ML estimates for materials that may not exist:

ML-r2SCAN+rVV10 predicts that Cu3Au(111) on MgF2(110) (rutile structure) (remark: this method failed a lab check) has an ideal work of separation of 0.5 J/m².

ML-r2SCAN with HSE06's shift predicts that amorphous La$_{45}$Ge$_{26}$Se$_{29}$ (at.%) (remark: a learned potential made the glass; this method failed a lab check) has an estimated optical band gap E$_g$ from the Tauc plot of 2.0 eV.

ML-r2SCAN+rVV10 predicts that the (010) surface of Li2MnSnO4 (space group Pc) has an ionization energy of 4.7 eV.

ML-r2SCAN+rVV10 with HSE06 band edges predicts that TiO$_2$(101) (anatase type) covered by NiAl(110) has a barrier height Φ$_{Bn}$ of 0.1 eV.

ML-r2SCAN with hybrid band edges gives an a-Si$_{0.7}$Sr$_{0.3}$O$_{1.7}$/ML MoTe$_2$ gate stack (remark: a learned potential made the glass; this method failed a lab check) a conduction band discontinuity (insulator relative to the semiconductor) of 2.4 eV.

ML-r2SCAN+rVV10 predicts that a Pd$_2$Ge(10$\bar{1}$0) [P$\bar{6}$2m]/Bi(01$\bar{1}$2) [R$\bar{3}$m] stack, fit 4 (remark: this method failed a lab check) has an ideal work of separation of 1.5 J/m².

an ML model of a dielectric-dependent hybrid+SOC gives the interface of β-AlIn$_x$Ga$_{1-x}$O$_3$ (x = 0.25) with β-AlGaO$_3$ on β-Al$_{0.25}$Ga$_{1.75}$O$_3$(010) (remark: this method failed a lab check) a CBO (second layer relative to the first layer) of 0.5 eV.

ML-r2SCAN and r2SCAN+rVV10 gives YGaSe3 (space group Ama2) a static k value of 10.

ML-DD-RSH-CAM with spin-orbit coupling gives Sb$_{24}$BAs$_7$S$_{48}$ (space group Cm) an estimated E$_{gap}$ of 1.8 eV.

ML-r2SCAN+rVV10 with HSE06 band edges predicts that Au(100) [Fm$\bar{3}$m] on top of InNbO$_4$(010) [P2/c] (remark: this method failed a lab check) has a barrier height Φ$_{Bn}$ of 2.0 eV.

ML-r2SCAN gives a (111) slab of CaMg$_3$Ga$_6$Sn$_6$ (space group Fddd) a work function Φ of 4.0 eV.

ML-r2SCAN predicts that amorphous Co$_{50}$B$_{13}$P$_{37}$ (at.%) (remark: a learned potential made the glass) has a density of 6.4 g cm⁻³.

an ML model of a dielectric-dependent hybrid+SOC gives the interface of CaZrO$_3$ with PbZr$_x$Sn$_{1-x}$O$_3$ (x = 0.75) on SrTiO$_3$(001) (remark: this method failed a lab check) a CBO (second layer relative to the first layer) of -2.0 eV.

ML-r2SCAN predicts that Gd3Si2S8Br (space group C2/c) has a shear modulus G of 24 GPa.

ML-r2SCAN with hybrid band edges gives an a-Sc$_{0.8}$Y$_{0.2}$O$_{1.5}$/GaN gate stack (remark: a learned potential made the glass; this method failed a lab check) a conduction band discontinuity (insulator relative to the semiconductor) of 1.6 eV.

ML-r2SCAN gives VCr2C2 (space group Cmcm) a direction-averaged coefficient of linear thermal expansion (CLTE) at 300 K of 6 10⁻⁶/K.

ML-r2SCAN predicts that Ac$_4$Zr$_3$O$_{12}$ (space group P$\bar{1}$) has a r2SCAN electronic dielectric constant of 4.2.

ML-r2SCAN+rVV10 with HSE06 band edges predicts that Bi(0001) on ZrO2(001) (tetragonal zirconia structure) has a barrier height Φ$_{Bn}$ of 1.3 eV.

ML-r2SCAN with HSE06 band edges gives Er on the Zn site in Zn$_2$WO$_4$ (space group C2/c) (remark: further charges may be stable; 4f levels left out) an acceptor level (1-/0) above E$_v$ of 1.5 eV.

ML-r2SCAN predicts that Zr3Ga2Co6Ni13 (space group Cmmm) has a B$_0$ of 191 GPa.

ML-r2SCAN+rVV10 predicts that a (210) slab of ScZrCo$_2$ (space group P4/mmm) has a work function Φ of 3.6 eV.

ML-r2SCAN predicts that amorphous (Al$_2$O$_3$)$_{0.496}$(Ga$_2$O$_3$)$_{0.274}$(MgO)$_{0.23}$ (remark: a learned potential made the glass) has a static dielectric constant of 10.

ML-r2SCAN gives TaCu$_5$Ni$_3$Sn$_{12}$ (space group I4$_1$/amd) a B$_0$ of 94 GPa.

ML-r2SCAN gives RaMg(MoO$_4$)$_2$ (space group R$\bar{3}$) an optical permittivity ε$_{opt}$ of 3.2.

ML-r2SCAN predicts that Mg$_2$Cd$_2$Sn$_3$GeP$_8$ (space group P3) (temperature: 300) has a r2SCAN-BTE orientationally averaged lattice thermal conductivity at 300 K in the isotopically pure limit of 12 W/mK.

ML-r2SCAN gives amorphous (SiO$_2$)$_{0.615}$(MgO)$_{0.359}$(Ta$_2$O$_5$)$_{0.026}$ (remark: a learned potential made the glass) a formation energy E$_f$ of -2.9 eV atom⁻¹.

ML-r2SCAN gives CuAl$_3$ (space group I4/mmm) an estimated E$_{gap}$ of 0.0 eV.

ML-r2SCAN predicts that a (100) slab of Ba$_2$Ca$_3$Ga$_{10}$Ge$_5$O$_{30}$ (space group P1) has a surface energy per unit area of 1.1 J/m².

ML-r2SCAN gives a (0001) slab of Ca$_{12}$Mg$_4$Zn$_2$Pd$_{11}$Au$_5$ (space group P$\bar{3}$m1) a work function Φ of 3.1 eV.

ML-r2SCAN+rVV10 gives a (10$\bar{1}$0) slab of P$_2$AgO$_4$N (space group P6$_3$/m) an ionization energy of 6.4 eV.

ML-r2SCAN gives a film of VP on Si(110) an interface energy E$_{int}$ of 1.6 J/m².

ML-r2SCAN predicts that the CsTa(PO₄)₂(201̄) surface (space group C2/m) has an ionization energy of 7.0 eV.